Estimates from a network trained on simulations for possibly hypothetical materials.

Calculations on monoclinic RbAu(ClO$_3$)$_4$ (C2) (at T = 300 K) with ML-r2SCAN yield a κ-weighted median phonon speed of 1.45 km s⁻¹. Calculations on monoclinic MgGa$_2$SiAs$_4$ (Cm) (at T = 300 K) with ML-r2SCAN+rVV10 yield a κ-weighted median phonon speed of 2.57 km s⁻¹. With ML-r2SCAN, we obtain for orthorhombic ScMoN$_3$ (Pmc2$_1$) (at T = 300 K) a κ-weighted median phonon speed of 3.62 km s⁻¹. Calculations on orthorhombic Sn$_8$Te$_3$Se$_4$S (Pmn2$_1$) (at T = 300 K) with ML-r2SCAN+rVV10 yield a κ-weighted median phonon speed of 1.38 km s⁻¹. Calculations on Ra4BaO5 (I4/m) (at 300 K) with ML-r2SCAN yield a κ-weighted median phonon speed of 1.88 km s⁻¹. Calculations on hexagonal LaPdTe (P6$_3$/mmc) (at T = 300 K) with ML-r2SCAN yield a κ-weighted median phonon speed of 1.71 km s⁻¹. Calculations on cubic CaY$_2$O$_4$ (Fd$\bar{3}$m) (at T = 300 K) with ML-r2SCAN yield a κ-weighted median phonon speed of 3.39 km s⁻¹. Calculations on tetragonal Nd$_2$Ti$_2$Te$_5$Rh$_2$O$_{14}$ (I4/mmm) (at T = 300 K) with ML-r2SCAN yield a κ-weighted median phonon speed of 2.45 km s⁻¹.